- (20-1)-oriented ScNa3As2Se6 surface in C2/m: ML-r2SCAN+rVV10 ionization energy 4.7 eV
- Ag3SbO4 in P4122, neutral O vacancy, O-rich: ML-HSE06 formation energy 2.0 eV
- Cmcm Fe3Al2Si4(010) on F-43m ZnS(110): ML-r2SCAN+rVV10 with HSE06 band edges (remark: this method failed a lab check) electron barrier 1.3 eV
- (100)-oriented AlIrV6 surface in F4_132: ML-r2SCAN work function 4.2 eV
- Ca5PN5 in C2/m: ML-HSE06 predicted band gap 1.6 eV
- Ba6Sc2Ga4O15 in P2/c: ML-r2SCAN predicted band gap 4.2 eV
- Rh in Mo at 550 K: ML-r2SCAN free energy of segregation to grain boundaries -1.3 eV
- CaZr0.75Ti0.25O3–KTa0.5Nb0.5O3 heterointerface on a (001) LaGa0.25Sc0.75O3 substrate: an ML model of a dielectric-dependent hybrid+SOC (remark: this method failed a lab check) hole barrier from the first layer into the second -0.3 eV
- interface between La3Se4 and GaN(000-1): ML-r2SCAN interface energy 1.5 J/m²
- amorphous Al66Hf27Mg7 oxide: ML-r2SCAN+rVV10 (remark: a learned potential made the glass) density 5.3 g/cm³
- Fm-3m PbSe(100) on P63/mmc SrCuAs(10-10): ML-r2SCAN+rVV10 with HSE06 band edges valence offset (film less substrate) -1.0 eV
- interface between Au(001) and Nb2O5(111): ML-r2SCAN+rVV10 with HSE06 band edges electron barrier 0.8 eV
- Ca3GaCoGeAu in P-1: ML-r2SCAN phonon-limited resistivity at 300 K 80 μΩ cm
- In4Na3CsS8 in Cc: ML-r2SCAN+rVV10 formation energy -1.1 eV per atom
- In5Hf5Mg2 in C2/m: ML-r2SCAN shear modulus 46 GPa
- MgNa6F8 in Fm-3m: ML-r2SCAN predicted band gap 7.3 eV
- C14H8Br6 in P-1: ML-r2SCAN+rVV10 static dielectric constant 4.1
- Rh3La2C2 in P1: ML-r2SCAN phonon-limited resistivity at 300 K 72 μΩ cm
- amorphous As73Al19La8 oxide: ML-r2SCAN (remark: a learned potential made the glass) formation energy -2.2 eV/atom
- rhombohedral Ba3Nb2O8(0001) grown on monoclinic Ta2O5(100): ML-r2SCAN+rVV10 (remark: this method failed a lab check) work of separation 0.8 J/m²
- Zn5NiFe4 in Pmmm: ML-r2SCAN shear modulus 55 GPa
- K3Bi2NpS6 in I4122, at 300 K: ML-r2SCAN isotopically pure lattice thermal conductivity 1.1 W/(m K)
- (001)-oriented NbTa2HfC4 surface in P2/m: ML-r2SCAN work function 3.4 eV
- Hf3ZrSc2Ga6Fe in P21/m: ML-r2SCAN, quasi-harmonic to first order mean linear thermal expansion at 300 K by r2SCAN 10 10⁻⁶/K
- (110)-oriented MgGe2O5 surface in Cmcm, from the bulk band edges: ML-r2SCAN ionization energy 7.2 eV
- strontium molybdate in P2_1/c, Te substituting for O (TeO): ML-r2SCAN with HSE06 band edges (remark: further charges may be stable) transition level above valence band (+1/0) 2.6 eV
- amorphous Si16Sc15Se52Sn17: ML-r2SCAN+D3 (remark: a learned potential made the glass) predicted gap without tail states 1.9 eV
- interface between MgIn and H-terminated diamond(100): ML-r2SCAN with HSE06 band edges (remark: this method failed a lab check) electron barrier 4.9 eV
- cubic Ta(110) contact to trigonal AlPO4(10-10): ML-r2SCAN+rVV10 with HSE06 band edges (remark: this method failed a lab check) electron barrier 1.1 eV
- K6V5P6O26 in P212121: ML-r2SCAN+U shear modulus 35 GPa
- VAg3Rh4Sr2 in P-4m2: ML-r2SCAN plasma frequency 2.7 eV
- FrNbBr6 in C2/c: ML-r2SCAN+rVV10 hole mass 3 m_e